ThFe4Ga8 [I4/mmm]; ML-DFT (PBEsol); resistivity at 300 K 47 μΩ cm